Q: What does ML-HSE06 + spin-orbit coupling give for the Al0.4375In0.5625P/AlSb0.5625As0.4375 heterojunction, coherently strained to (110)-oriented GaAs0.875Sb0.125 (remark: this method failed a lab check)?
A: The VBM of In0.5625Al0.4375P relative to AlAs0.4375Sb0.5625 is -0.99 eV.

Q: What does ML-r²SCAN give for an amorphous SiO2/HfO2 stack with an oxide layer whose cations are 75% magnesium and 25% tantalum (remark: a learned potential made the glass; this method failed a lab check; the HfO2 is largely crystalline)?
A: The Vth change is -0.256 V.

Task: estimate the ML-r2SCAN with hybrid band edges result for the Ge/amorphous La0.7Ba0.3O1.35 interface (remark: a learned potential made the glass; this method failed a lab check).
Answer: ΔEc (La0.7Ba0.3O1.35 relative to Ge) 2.36 eV

Q: What does ML-r²SCAN give for iron-scandium-cobalt metallic glass (82 at.% Fe, 13 at.% Sc and 5 at.% Co) (remark: a learned potential made the glass)?
A: The formation energy E_f is 0.06 eV/atom.